Formula, Space group, Functional, Remark, Result
monolayer SnS2 on NiTe2, -, ML-r2SCAN+rVV10, -, unrelaxed work of separation 0.28 J/m²
C11H13N5O4, #4, ML-r2SCAN+rVV10, -, hole mass 9.5 m_e
Pt3Si/CdZnTe2 (001) interface, -, ML-r2SCAN, -, interface energy 0.73 J/m²
Ag2MgSiSe4, I-4, ML-r2SCAN+rVV10, -, shear modulus 12.8 GPa
"InxGa1−xAs (x = 0.5625)/In0.25Ga0.75As0.6875Sb0.3125 heterostructure, coherently strained to (110)-oriented InP", -, ML-HSE06 + SOC, this method failed a lab check, electron barrier from the first layer into the second 0.22 eV
Li(110) on TiO2(110) (rutile structure), -, ML-r2SCAN+rVV10, this method failed a lab check, work of separation 2.53 J/m²
CuIn3Zn2Se3S6, #81, ML-r2SCAN+rVV10, -, hole mass 1.62 m_e
Ga3Hf5B, #193, ML-r2SCAN, -, bulk modulus 131 GPa
monolayer WSe2/B0.8Hf0.2O1.37N0.15 interface, -, ML-r2SCAN with hybrid band edges, a learned potential made the glass; this method failed a lab check, electron barrier 2.13 eV
"InxGa1−xSb (x = 0.1875)/In0.75Al0.125Ga0.125As heterostructure, coherently strained to (001)-oriented InP", -, ML-HSE06 + SOC, this method failed a lab check, electron barrier from the first layer into the second -0.72 eV
GaCu2Ni2, #12, ML-r2SCAN, -, plasma frequency 6.00 eV
Ti2CoCuWO9, P-1, "ML-HSE06, on the structure from r2SCAN+U", -, electronic permittivity 5.19